Approximate values from a learned model for possibly hypothetical materials (not first-principles results)

fcc Au (100) contact to skutterudite IrAs3 (100) / ML-r2SCAN+rVV10 with HSE06 band edges (remark: this method failed a lab check) / electron barrier: 1.04 eV
Pm-3m ScPt3(110) on P63/mmc AgCoO2(0001) / ML-r2SCAN+rVV10 with HSE06 band edges (remark: this method failed a lab check) / electron barrier: 1.37 eV
fcc Al (111) contact to rhombohedral RbNdS2 (10-14) / ML-r2SCAN+rVV10 with HSE06 band edges (remark: this method failed a lab check; 4f levels left out) / electron barrier: 0.73 eV
cubic TaN (100) contact to orthorhombic MgB4 (100) / ML-r2SCAN+rVV10 with HSE06 band edges (remark: this method failed a lab check) / electron barrier: 1.03 eV
hexagonal ZrB2 (0001) contact to half-Heusler TaRuSb (110) / ML-r2SCAN+rVV10 with HSE06 band edges (remark: this method failed a lab check) / electron barrier: 0.55 eV
P6/mmm SrAg5(0001) on P-3m1 La2O3(0001) / ML-r2SCAN+rVV10 with HSE06 band edges (remark: this method failed a lab check) / electron barrier: 1.86 eV
β-W (110) contact to γ-AgI (111)B / ML-r2SCAN+rVV10 with HSE06 band edges (remark: this method failed a lab check) / electron barrier: 1.06 eV
fcc Pt (110) contact to trigonal Mg4Ta2O9 (0001) / ML-r2SCAN+rVV10 with HSE06 band edges (remark: this method failed a lab check) / electron barrier: 2.72 eV
orthorhombic HfSi (110) contact to vacancy-ordered double perovskite Cs2ZrCl6 (100) / ML-r2SCAN+rVV10 with HSE06 band edges (remark: this method failed a lab check) / electron barrier: 0.79 eV
D022 NbGa3 (112) contact to trigonal SrMg2Bi2 (0001) / ML-r2SCAN+rVV10 with HSE06 band edges (remark: this method failed a lab check) / electron barrier: 0.53 eV
cubic LaRh2 (111) contact to cubic CaO (100) / ML-r2SCAN+rVV10 with HSE06 band edges (remark: this method failed a lab check) / electron barrier: 1.54 eV
Cmcm NiB(111) on Fm-3m LiF(100) / ML-r2SCAN+rVV10 with HSE06 band edges (remark: this method failed a lab check) / electron barrier: 5.58 eV
tetragonal WSi2 (001) contact to tetragonal ZnSnP2 (101) / ML-r2SCAN+rVV10 with HSE06 band edges (remark: this method failed a lab check) / electron barrier: 1.02 eV
hexagonal Tc (0001) contact to tetragonal SnO (001) / ML-r2SCAN+rVV10 with HSE06 band edges (remark: this method failed a lab check) / electron barrier: -0.16 eV
hexagonal Ti (10-10) contact to cubic MgAl2O4 (100) / ML-r2SCAN+rVV10 with HSE06 band edges (remark: this method failed a lab check) / electron barrier: 2.35 eV
C15 MgCu2 (110) contact to orthorhombic Sr3Sn2O7 (100) / ML-r2SCAN+rVV10 with HSE06 band edges (remark: this method failed a lab check) / electron barrier: 0.19 eV